| crystal | symmetry | case | method | result |
|---|---|---|---|---|
| Bi4SiTe7 | P-3m1 | at 300 K | ML-r2SCAN+rVV10 | isotopically pure lattice thermal conductivity 1.04 W/(m K) |
| KGe2AsBr3F5 | P21/c | - | ML-r2SCAN+rVV10 | mean lattice thermal conductivity with one isotope of each element at 300 K by the Boltzmann equation in r2SCAN 0.44 W/(m K) |
| CrI2·2H2O | C2/m | 300 K | ML-r2SCAN+U | isotopically pure lattice thermal conductivity 1.67 W/(m K) |
| ZnSiF6 (zinc silicofluoride) | R-3 | 300 K | ML-r2SCAN | isotopically pure lattice thermal conductivity 5.5 W/(m K) |
| Cu2CrS4 | P-42m | 300 K | ML-r2SCAN | isotopically pure lattice thermal conductivity 8.7 W/(m K) |
| BaSO3 (barium sulphite) | P21/m | - | ML-r2SCAN | mean lattice thermal conductivity with one isotope of each element at 300 K by the Boltzmann equation in r2SCAN 1.86 W/(m K) |
| Ba5Sc2S3O13 | P21/c | 300 K | ML-r2SCAN | isotopically pure lattice thermal conductivity 1.30 W/(m K) |
| SiTe2 | P21/c | temperature: 300 | ML-r2SCAN+rVV10 | mean lattice thermal conductivity with one isotope of each element at 300 K by the Boltzmann equation in r2SCAN 1.19 W/(m K) |
| BaGaSbS | R3m | - | ML-r2SCAN | mean lattice thermal conductivity with one isotope of each element at 300 K by the Boltzmann equation in r2SCAN 4.5 W/(m K) |
| Ba4Nb2WO12 | R3m | at 300 K | ML-r2SCAN | isotopically pure lattice thermal conductivity 2.35 W/(m K) |
| SmBi2O4Br | P4/mmm | at 300 K | ML-r2SCAN | isotopically pure lattice thermal conductivity 6.6 W/(m K) |
| RhGa3HO5 | C2/m | - | ML-r2SCAN | mean lattice thermal conductivity with one isotope of each element at 300 K by the Boltzmann equation in r2SCAN 16.5 W/(m K) |